Surrogate-model predictions for known or invented materials:

LiCa2S3H in P4/mbm, H vacancy / ML-r2SCAN with HSE06 band edges (remark: further charges may be stable) / transition level above valence band (0/-1) 0.92 eV
C6H4Cl2CuN2 in P21/c, neutral Cl monovacancy, in the chlorine-rich limit / ML-r2SCAN+rVV10 / formation energy 2.43 eV